Predictions of a model fitted to DFT

* Sr12Ni3Ir (Pm-3m): ML-r2SCAN meta-GGA formation energy 0.03 eV/atom
* tetragonal FeAgPtZn (P4mm): ML-r2SCAN meta-GGA formation energy -0.21 eV/atom
* NiVTcO7 (Cc): ML-r2SCAN+U+rVV10 formation energy -1.68 eV/atom
* tetragonal LiAg3Br4 (I-42m): ML-r2SCAN+rVV10 formation energy -0.70 eV/atom
* Fe2O5 (I-4): ML-r2SCAN meta-GGA formation energy -0.88 eV/atom
* orthorhombic Ca2AgCoF8 (Cmmm): ML-r2SCAN+U formation energy -2.99 eV/atom
* orthorhombic Nb12AuGe3 (Pmmm): ML-r2SCAN meta-GGA formation energy -0.29 eV/atom
* trigonal Sm2Zr6N9 (P-31m): ML-r2SCAN meta-GGA formation energy -1.83 eV/atom
* orthorhombic Na2Sc10Tl2O3 (C222): ML-r2SCAN meta-GGA formation energy -1.20 eV/atom
* monoclinic SrCa6La (C2/m): ML-r2SCAN meta-GGA formation energy 0.05 eV/atom
* La3Nb2Tc6Ge10 (I4/mmm): ML-r2SCAN meta-GGA formation energy -0.52 eV/atom
* monoclinic YAg2ScS4 (P2/m): ML-r2SCAN meta-GGA formation energy -1.47 eV/atom